Machine-learning estimates, not calculations

1. film of V2B3(010) (Cmcm) on ZrH2(101) (I4/mmm): ML-r²SCAN+rVV10 work of separation 3.6 J/m²